Machine-learning estimates, not calculations

Crystal & Method & Work of interfacial separation [J/m2] \\
\hline
LaPt2(111)/Pd2Ge(11-21) stack & estimated r2SCAN+rVV10 & 2.77 \\